Surrogate-model predictions

ML-estimated r2SCAN+rVV10 predicts that a film of MgAu (111) on Cs2O (0001) (remark: this method failed a lab check: work of separation) has a separation work of 0.49 J m-2.
ML-estimated r2SCAN+rVV10 predicts that a film of NaYS2 (0001) on PbTi3O7 (101) has a separation work of 0.69 J m-2.
ML-estimated r2SCAN+rVV10 predicts that a film of NaBr (100) on Rb2CaH4 (001) has a separation work of 0.19 J m-2.
ML-estimated r2SCAN+rVV10 gives a film of Co2MnSn (110) on HgCdTe2 (100) [zincblende (110)] (remark: this method failed a lab check: work of separation) a separation work of 1.25 J m-2.
ML-estimated r2SCAN+rVV10 predicts that P63/mcm Hf5Ge3(10-11) on Fm-3m CoSi2(111) has a separation work of 3.36 J m-2.
ML-estimated r2SCAN+rVV10 predicts that a film of TaIr3 (110) on ZrB12 (110) has a separation work of 5.29 J m-2.
ML-estimated r2SCAN+rVV10 predicts that P42/mnm MoO2(101) on P63/mmc Hf(10-11) has a separation work of 4.11 J m-2.
ML-estimated r2SCAN+rVV10 predicts that a film of SrPd5 (11-21) on AlB2-type YSi2 (10-11) has a separation work of 3.12 J m-2.
ML-estimated r2SCAN+rVV10 gives Pm-3m YPt3(100) on Cmcm InPO4(001) (remark: this method failed a lab check: work of separation) a separation work of 2.52 J m-2.
ML-estimated r2SCAN+rVV10 predicts that Ir (111) on ReO3 (110) (rhenium trioxide type) (remark: this method has passed no lab check, and failed one on pairs that react) has an ideal work of separation (W_sep) of 0.91 J m-2.
ML-estimated r2SCAN+rVV10 gives Pd (111) on Ni2Si (101) (Co2Si type) (remark: this method has passed no lab check, and failed one on pairs that react) an ideal work of separation (W_sep) of 4.24 J m-2.
ML-estimated r2SCAN+rVV10 gives a film of NbC (100) on Ti2AlN (10-10) a separation work of 1.72 J m-2.
ML-estimated r2SCAN+rVV10 gives a film of YH2 (110) on TaNi2 (001) a separation work of 2.54 J m-2.
ML-estimated r2SCAN+rVV10 predicts that P4/nmm ThOSe(001) on Pnnm FeSe2(101) has a separation work of 1.11 J m-2.
ML-estimated r2SCAN+rVV10 gives Pm-3m TbHg(100) on I4/mmm Na3PaF8(110) (remark: this method failed a lab check: work of separation) a separation work of 1.46 J m-2.
ML-estimated r2SCAN+rVV10 predicts that P42/mnm SnO2(110) on Cmc21 Ag2GeS3(100) has a separation work of 0.43 J m-2.